Estimated by a model fitted to DFT

Q: What does estimated HSE06 give for the first-neighbour pair formed by a vacancy left by a missing O atom and substitutional Te on the O site in α-Al2O3 (remark: shallow levels aren't counted)?
A: The transition level below conduction band (-1/-2) is 0.47 eV.

Q: What does surrogate r2SCAN give for Co_int(+1) in SiC [F-43m] (3C)?
A: The energy barrier for diffusion (excluding formation) is 2.53 eV.